CaZrO3 in Pnma by ML-HSE06, on the structure from r2SCANh => HSE06 electronic dielectric constant 4.02
Ag2HgSe2 in P21/c by ML-r²SCAN => ε∞ 11.3
monoclinic Sr₃Pb₂As₃O₉Br in Pm by ML-HSE => ε∞ 3.78
hexagonal Ti₃HfO₈ in P6₃/m by ML-HSE => ε∞ 4.93